Estimated by a model fitted to DFT

crystal & functional & remark & work of separation [J/m²] \\
\hline
YSi(010) (Cmcm)/ZrGeTe$_{4}$(010) (Cmc2$_{1}$) junction & ML-estimated r2SCAN+rVV10 & this method failed a lab check: work of separation & 1.2 \\
TiO$_{2}$(110) (P4$_{2}$/mnm)/Mg$_{2}$Si(110) (Fm$\bar{3}$m) junction & ML-estimated r2SCAN+rVV10 & - & 1.7 \\
Mo$_{2}$N(100) (I4$_{1}$/amd)/Ba$_{2}$Bi$_{2}$O$_{5}$(100) (P2$_{1}$/c) junction & ML-estimated r2SCAN+rVV10 & this method failed a lab check: work of separation & 1.4 \\
ScAl$_{3}$(111) (Pm$\bar{3}$m)/Nb$_{2}$GaC(0001) (P6$_{3}$/mmc) junction & ML-estimated r2SCAN+rVV10 & - & 3.9 \\
I4/mmm SrGa4(112) on Im-3m Na(100) & ML-estimated r2SCAN+rVV10 & - & 0.8 \\
film of Rh(001) on TiSi(001) & ML-estimated r2SCAN+rVV10 & this method has passed no lab check, and failed one on pairs that react & 4.8 \\
film of Cu$_{3}$Au(111) on Ca-terminated CaSnO$_{3}$(010) & ML-estimated r2SCAN+rVV10 & this method failed a lab check: a work of adhesion's change between two substrates & 1 \\
YSi$_{2}$(10$\bar{1}$0) (P6/mmm)/Sc$_{5}$Si$_{3}$(0001) (P6$_{3}$/mcm) junction & ML-estimated r2SCAN+rVV10 & - & 2.7 \\
Ge$_{2}$ON$_{2}$(100) (Cmc2$_{1}$)/Ca$_{2}$GeO$_{4}$(010) (Pnma) junction & ML-estimated r2SCAN+rVV10 & - & 2.7 \\
ScS(100) (Fm$\bar{3}$m)/Re(0001) (P6$_{3}$/mmc) junction & ML-estimated r2SCAN+rVV10 & - & 2.3 \\
BaAgP(0001) (P6$_{3}$/mmc)/Tl$_{2}$O(0001) (R$\bar{3}$m) junction & ML-estimated r2SCAN+rVV10 & - & 0.5 \\
P63/mmc Zr(10-10) on Pm-3m Cu3Au(100) & ML-estimated r2SCAN+rVV10 & - & 3.6 \\